Ag2SnSbS4 (Pmn21) by ML-r2SCAN+rVV10 -> energy of formation including the spin-orbit interaction -0.22 eV per atom
Y3ScSi3 (P6_3/mcm, no. 193) by ML-r2SCAN -> energy of formation including the spin-orbit interaction -0.80 eV per atom
Sc4CuSn2Mo3 (P3) by ML-r2SCAN -> energy of formation including the spin-orbit interaction -0.29 eV per atom
SiNi2Te3Se3 (C2/m, no. 12) by ML-r2SCAN+rVV10 -> energy of formation including the spin-orbit interaction -0.27 eV per atom